Estimated by a model fitted to DFT

| crystal | method | remark | ideal work of separation [J m-2] |
|---|---|---|---|
| I4/mmm TiGa3(001) on Im-3m Mo(110) | surrogate r2SCAN+rVV10 | - | 4.76 |
| cubic TiRu (110)/cubic RhSi (110) junction | surrogate r2SCAN+rVV10 | - | 3.93 |
| cubic Mg2Ge (110)/trigonal Si3N4 (10-10) junction | surrogate r2SCAN+rVV10 | - | 1.79 |
| hexagonal VB2 (10-11)/cubic Fe3Si (100) junction | surrogate r2SCAN+rVV10 | - | 4.37 |
| Fm-3m GdSb(100) on P6/mmm TaB2(10-12) | surrogate r2SCAN+rVV10 | - | 2.49 |
| orthorhombic Pt2Ge3 (201)/orthorhombic MoGe2 (101) junction | surrogate r2SCAN+rVV10 | - | 2.58 |
| Ni (001) on WB (112) | surrogate r2SCAN+rVV10 | this method has passed no lab check, and failed one on pairs that react | 4.72 |
| Sr (111) on NaCl (110) | surrogate r2SCAN+rVV10 | this method failed a lab check: a work of adhesion's change between two substrates | 0.45 |
| Re (0001) on MgTiO3 (10−14) | surrogate r2SCAN+rVV10 | this method failed a lab check: a work of adhesion's change between two substrates | 1.42 |
| cubic HfO2 (110)/cubic C (110) junction | surrogate r2SCAN+rVV10 | - | 1.59 |
| cubic NdZn (111)/cubic TiPtSn (100) junction | surrogate r2SCAN+rVV10 | this method failed a lab check: work of separation | 2.66 |
| cubic LaPd3 (100)/rhombohedral Bi2Se3 (0001) junction | surrogate r2SCAN+rVV10 | this method failed a lab check: work of separation | 1.55 |
| tetragonal Nb21S8 (100)/hexagonal ThIr5 (10-10) junction | surrogate r2SCAN+rVV10 | - | 4.25 |
| Fe (110) on Ta3N5 (110) | surrogate r2SCAN+rVV10 | this method failed its lab check | 2.35 |
| tetragonal Ag2ZnSnS4 (001)/cubic LiBr (100) junction | surrogate r2SCAN+rVV10 | - | 0.45 |
| Ga (010) on Pb-terminated PbTiO3 (100) | surrogate r2SCAN+rVV10 | this method failed a lab check: a work of adhesion's change between two substrates | 0.55 |
| tetragonal RuO2 (110)/TaN (11-20) (P-62m) junction | surrogate r2SCAN+rVV10 | - | 1.41 |
| tetragonal Hf3Ge2 (100)/orthorhombic Ca2Ge (100) junction | surrogate r2SCAN+rVV10 | this method failed a lab check: work of separation | 1.74 |
| tetragonal VNi3 (112)/cubic RuAl (110) junction | surrogate r2SCAN+rVV10 | - | 5 |
| tetragonal IrO2 (100)/cubic LiZnP (110) junction | surrogate r2SCAN+rVV10 | this method failed a lab check: work of separation | 2.05 |
| SiO2 (101) (P41212)/tetragonal Sr4As2O (101) junction | surrogate r2SCAN+rVV10 | - | 2.96 |
| P4/mmm TiAl(101) on I41/amd SrCu2O2(100) | surrogate r2SCAN+rVV10 | this method failed a lab check: work of separation | 2.05 |
| cubic HfN (100)/tetragonal SrZnF4 (001) junction | surrogate r2SCAN+rVV10 | this method failed a lab check: work of separation | 1.81 |
| I-42d CuGaSe2(110) on P4/nmm CaHBr(001) | surrogate r2SCAN+rVV10 | - | 0.22 |